| Compound | Space group | Case | Theory | Result |
|---|---|---|---|---|
| SSeTc | R3m | pair of S_Se and Se_S antisite defects, charge: 0 | ML-r2SCAN+rVV10 | energy to exchange two nearby atoms -0.06 eV |
| BaGe3Pt | I4mm | - | ML-DFT (r2SCAN) | phonon-limited resistivity at 300 K 21.3 μΩ cm |
| AlCaO4Sm | I4mm | pair of Ca_Sm and Sm_Ca antisite defects, charge: 0 | ML-DFT (r2SCAN) | energy to exchange two nearby atoms 0.71 eV |
| MoO6SbSc | P-31c | - | ML-hybrid DFT (HSE06) | predicted band gap 1.59 eV |